Machine-learning estimates, not calculations

{"compound": "3C-silicon carbide", "space_group": "F-43m, No. 216", "system": "complex formed by a Mg-on-C substitution and a Zr-on-Si substitution (Mg_C–Zr_Si)", "method": "ML-predicted HSE", "association energy for (Mg_C-Zr_Si)′ formed from Mg_C′ + Zr_Si× (positive = bound) [eV]": 0.69}
{"compound": "beta-silicon nitride", "system": "complex formed by a B-on-Si substitution and a C-on-Si substitution (B_Si–C_Si)", "method": "ML-HSE", "association energy for (B_Si-C_Si)• formed from B_Si× + C_Si• (positive = bound) [eV]": 0.91}
{"compound": "wurtzite GaN", "space_group": "P63mc", "system": "Mo on Ga's site next to interstitial Co", "method": "estimated HSE", "association energy for (Mo_Ga-Co_i)•• formed from Mo_Ga• + Co_i• (positive = bound) [eV]": -0.16}
{"compound": "zincblende cadmium telluride", "space_group": "F-43m, No. 216", "system": "complex formed by an Ag-on-Cd substitution and an As-on-Te substitution (Ag_Cd–As_Te)", "method": "ML-HSE", "association energy for (Ag_Cd-As_Te)′′ formed from Ag_Cd′ + As_Te′ (positive = bound) [eV]": -0.35}
{"compound": "β-Ga2O3", "space_group": "C2/m", "system": "As on O's site next to Li on Ga's site", "method": "surrogate HSE", "association energy for (As_O-Li_Ga)••• formed from As_O••• + Li_Ga× (positive = bound) [eV]": 5.55}
{"compound": "monoclinic HfO2", "space_group": "P21/c", "system": "vacancy of O next to interstitial Cu", "method": "estimated HSE", "association energy for (Va_O-Cu_i)•••• formed from Va_O•• + Cu_i•• (positive = bound) [eV]": -0.62}
{"compound": "alpha-quartz silica", "system": "complex formed by a B-on-Si substitution and an interstitial Fe atom (B_Si–Fe_i)", "method": "estimated HSE", "association energy for n-type limit, E_F = E_c (positive = bound) [eV]": 0.22}
{"compound": "ordered Hf0.5Zr0.5O2", "space_group": "Pc, No. 7", "system": "complex formed by a Ba-on-Hf substitution and a W-on-Hf substitution (Ba_Hf–W_Hf), ordered mixed crystal", "method": "surrogate HSE", "association energy for (Ba_Hf-W_Hf)′′ formed from Ba_Hf′′ + W_Hf× (positive = bound) [eV]": 0.16}
{"compound": "monoclinic zirconium dioxide", "space_group": "P2_1/c, No. 14", "system": "complex formed by a Sc-on-Zr substitution and an interstitial C atom (Sc_Zr–C_i)", "method": "ML-estimated HSE", "association energy for neutral defects (positive = bound) [eV]": 3.12}
{"compound": "gallium antimonide-I", "system": "complex formed by a Na-on-Ga substitution and a Si-on-Sb substitution (Na_Ga–Si_Sb)", "method": "ML-estimated HSE", "association energy for (Na_Ga-Si_Sb)× formed from Na_Ga× + Si_Sb′ + h⁺ (positive = bound) [eV]": 0.4}
{"compound": "wurtzite aluminum nitride", "system": "complex formed by an As-on-N substitution and a Mn-on-Al substitution (As_N–Mn_Al)", "method": "estimated HSE", "association energy for (As_N-Mn_Al)× formed from As_N× + Mn_Al× (positive = bound) [eV]": 1.03}